A fitted model's guesses for possibly hypothetical materials (not simulated directly)

Cd7Os4Br6 in P21/c
functional: ML-r2SCAN+rVV10
electron effective mass: 0.67 electron masses

amorphous Co31N35P29Nb5
functional: ML-r²SCAN
remark: a learned potential made the glass
formation energy: -0.23 eV/atom

Si-La-B-O-N glass (cation ratio Si:La:B = 55:36:9, N/(N+O) = 0.05)
functional: ML-r2SCAN with HSE06's shift
remark: a learned potential made the glass; this method failed a lab check
estimated Tauc gap: 5.89 eV

antimonene monolayer/Mo(111)
functional: ML-r2SCAN+rVV10 with HSE06 band edges
remark: this method failed a lab check
electron barrier: 1.03 eV

(1 1 2)-oriented CrPd6Cu surface in P4/mmm
functional: an ML model of the study of adsorption in HSE06 (starting from r2SCAN's structures)
adsorption energy of Cl by HSE06: -1.21 eV

Tm3Zr3Sb3PbO20 in Fmm2
functional: ML-PBE0
formation energy: -2.62 eV per atom

Sr2CuFe2F14 in P-1
functional: ML-r2SCAN+U
formation energy: -2.77 eV per atom

TiO2(001) (brookite structure)–AgMg(110) interface
functional: ML-r2SCAN+rVV10 with HSE06 band edges
electron barrier: 0.33 eV

InGa2AlS6 in C2/c, silicon-for-aluminum substitution
functional: ML-r2SCAN+rVV10 with HSE06 band edges
remark: further charges may be stable
transition level above valence band (+1/0): 2.23 eV

LaSiLiSrOx glass (La:Si:Li:Sr = 66:22:7:5)
functional: ML-r2SCAN+rVV10
remark: a learned potential made the glass
density: 5.43 g/cm³

Mg3Pd20In6 in Fm-3m, (111) surface
functional: an ML model of the study of adsorption in HSE06+D4 (starting from r2SCAN's structures)
adsorption energy of H by HSE06+D4: -0.74 eV

Ga–Ge–Te–S glass (13 at.% Ga, 6 at.% Ge, 38 at.% Te and 43 at.% S)
functional: ML-HSE06
remark: a learned potential made the glass
estimated gap without tail states: 1.54 eV

Tb5O4(SeO3)2Cl3 in C2/m, interstitial oxygen
functional: ML-HSE06
remark: further charges may be stable; 4f levels left out
transition level above valence band (+1/0): 0.94 eV

(01-12)-oriented YTeF surface in R-3m
functional: ML-r²SCAN
surface energy: 0.35 J/m²

RbInHfS3 in P-1
functional: ML-r²SCAN
hole mass: 0.74 m_e

BiGaO3/NaSbO3 heterostructure, pseudomorphic on PbZr0.5Ge0.5O3(001)
functional: an ML model of a dielectric-dependent hybrid+SOC
remark: this method failed a lab check
electron barrier from the first layer into the second: -1.69 eV

Er(SeO3)F in Pnma
functional: ML-r²SCAN
remark: without LO-TO splitting
highest zone-center phonon: 890 cm⁻¹

Ta–Sb–S glass (26 at.% Ta, 34 at.% Sb and 40 at.% S)
functional: ML-r2SCAN+rVV10
remark: a learned potential made the glass
Young's modulus: 45.2 GPa

amorphous Zn63Ga28Zr9 oxide
functional: ML-r2SCAN+rVV10
remark: a learned potential made the glass
formation energy: -1.93 eV/atom

chalcopyrite-type CuPN2, neodymium-for-copper substitution
functional: ML-r2SCAN with HSE06 band edges
remark: further charges may be stable; 4f levels left out
transition level above valence band (+1/0): 2.49 eV

LiF(001) (rock salt structure)–Os(0001) interface
functional: ML-r2SCAN+rVV10
remark: this method failed a lab check
work of separation: 0.39 J/m²

(H3O)Ga(H5O2)F5·2H2O in Pc
functional: ML-HSE06
estimated band gap: 7.89 eV

non-crystalline W–Ta (59 at.% W and 41 at.% Ta)
functional: ML-r²SCAN
remark: a learned potential made the glass; the modulus is about 15% above a fully relaxed glass's
Young's modulus: 190 GPa

Hf3Tl on top of amorphous HfO2
functional: ML-r²SCAN
remark: a learned potential made the glass; this method failed a lab check
effective work function: 3.51 eV